{"formula": "Rb₄CeO₄", "sg": "No. 2", "xc": "ML-r²SCAN shifted to the HSE06 gap", "birefringence at long wavelengths": 0.046}
{"formula": "BaSrGd₄O₈", "sg": "No. 7", "xc": "ML-r²SCAN+U", "isochoric specific heat at 298 K [J/(g K)]": 0.307}
{"formula": "CaLa₂ZnO₅", "sg": "No. 140", "xc": "ML-r²SCAN + spin-orbit coupling", "r2SCAN gap with the coupling [eV]": 3.49}
{"formula": "C₄H₅N₃S", "sg": "No. 14", "xc": "ML-r²SCAN+rVV10 shifted to the HSE06 gap", "refractive index at 589 nm": 1.89}
{"formula": "LaY₂Pd", "sg": "No. 63", "xc": "ML-DFT-r2SCAN", "hydrostatic bulk modulus [GPa]": 47}
{"formula": "TaC₂H₆SeI₅", "sg": "No. 36", "xc": "ML-r²SCAN+rVV10 shifted to the HSE06 gap", "refractive index at 589 nm (along c)": 2.68}
{"formula": "Pm-3m TiIr3(110) on Fm-3m K2Te(111)", "xc": "ML-r²SCAN+rVV10 with HSE06 band edges", "remark": "this method failed a lab check", "hole barrier [eV]": 2.52}
{"formula": "Rb₄SrPu₃O₁₂", "sg": "No. 7", "xc": "ML-DFT-r2SCAN", "hole density of states mass [m_e]": 4.4}
{"formula": "Cu₂ZnSnTeSe₃", "sg": "No. 8", "xc": "ML-r²SCAN+rVV10", "mean sound speed [km/s]": 2.35}
{"formula": "Sr₂EuNbO₆", "sg": "No. 15", "case": "300 K", "xc": "ML-DFT-r2SCAN", "isochoric heat capacity [MJ/(m³ K)]": 2.34}
{"formula": "Li3Sr3La5Se12", "sg": "Pm", "xc": "ML-DFT-r2SCAN", "cohesive energy [eV/atom]": 4.78}
{"formula": "Pd₂MnFe", "sg": "No. 225", "xc": "ML-DFT-r2SCAN", "reflectance (550 nm) [%]": 51.2}
{"formula": "NH₄Fe(SO₄)₂·2H₂O", "sg": "No. 1", "xc": "ML-DFT-r2SCAN", "zero point energy [meV/atom]": 175}
{"formula": "LuCa₂", "sg": "No. 74", "xc": "ML-DFT-r2SCAN", "lowest plasma frequency [eV]": 2.05}
{"formula": "Zr₅Rh", "sg": "No. 12", "xc": "ML-DFT-r2SCAN", "elastic constant (C33) [GPa]": 154}
{"formula": "Rb₃(O₂)₂F", "sg": "No. 71", "xc": "ML-r²SCAN+rVV10", "isochoric specific heat at 298 K [J/(g K)]": 0.525}